According to ML-r²SCAN+rVV10, Si16H16O4Te (space group C2/c, #15) has an estimated E_gap of 2.7 eV.

At the ML-DFT-r2SCAN level, La2HfN3 (space group C2/c, #15) shows an estimated E_gap of 0.0 eV.

According to ML-r²SCAN+U, Ca4AlGa7O16 (space group C2/c, #15) has an estimated E_gap of 3.7 eV.

According to ML-DFT-r2SCAN, Sc6IrZnO (space group F-43m, #216) has an estimated E_gap of 0.0 eV.

According to ML-r²SCAN+U, Ba15AgMg8W8O48 (space group Pmm2) has an estimated E_gap of 0.5 eV.

According to ML-DFT-r2SCAN, HfMo13C7 (space group P3, #143) has an estimated E_gap of 0.0 eV.

At the ML-DFT-r2SCAN level, TbLu3O6 (space group Ibam, #72) (remark: 4f levels left out) shows an estimated E_gap of 3.9 eV.

According to ML-DFT-r2SCAN, CsLi2F6 (space group I422, #97) has an estimated E_gap of 1.2 eV.